Al2 S1 Te2 in Cm (at a temperature of 300 K) was studied in ML-r2SCAN+rVV10, where its κ_lat without phonon-isotope scattering equals 5.0 W m-1 K-1.